non-crystalline Zr17.8W13.4O55.1N13.8 by ML-r²SCAN (remark: a learned potential made the glass) => static dielectric constant 20.1
KCrMo2O8 (No. 164) by ML-r2SCAN+U => predicted band gap 3.01 eV
ZrMoO2F6 (No. 38) by ML-r2SCAN+U => formation energy -3.11 eV per atom
InGaAs (In content 87.5%)/In0.0625Al0.25Ga0.6875As0.4375Sb0.5625, (110) orientation, at the in-plane lattice constant of InAs by ML-HSE06 + SOC (remark: this method failed a lab check) => electron barrier from the first layer into the second 0.66 eV
crystalline Mo3AlC4 on amorphous SiO2 by ML-r²SCAN (remark: a learned potential made the glass; this method failed a lab check) => effective work function 4.04 eV
Sb(0001) on Na2O(110) (antifluorite structure) by ML-r2SCAN+rVV10 with HSE06 band edges => electron barrier 1.22 eV
non-crystalline H-N-C-Bi (32 at.% N, 22 at.% C and 14 at.% Bi, balance H, density 2.561 g/cm³) by ML-r2SCAN+rVV10 (remark: a learned potential made the glass) => Young's modulus 138 GPa
Sc2Cu3(001) surface (No. 63) by ML-PBEsol => work function 3.75 eV
non-crystalline Si-Al-Ti-O (cation ratio Si:Al:Ti = 62:32:6) by ML-r²SCAN (remark: a learned potential made the glass) => predicted gap with tail states 3.33 eV
Ag2GeTe2S (No. 36), nitrogen replacing tellurium by ML-r2SCAN+rVV10 with HSE06 band edges (remark: further charges may be stable) => transition level above valence band (0/-1) 0.06 eV
amorphous Pt28Sb6Se66 by ML-r2SCAN+D3 (remark: a learned potential made the glass) => predicted gap without tail states 1.63 eV
bilayer TaIrTe4 by ML-r2SCAN+rVV10 (remark: this method failed a lab check) => work of separation 0.353 J/m²
film of VSb2 on AlSb (110) by ML-r²SCAN => interface energy 0.84 J/m²
LiCd2Zn2AlS6 (P1), (1-32) surface by ML-r²SCAN => adsorption energy of H2O by r2SCAN -1.06 eV
K2Nb2MoSi6N12 (P-62m) by ML-HSE06 => predicted band gap 1.30 eV
ZnTa2O6 (Pnma) by ML-r²SCAN => mean lattice thermal conductivity with one isotope of each element at 300 K by the Boltzmann equation in r2SCAN 3.6 W/(m K)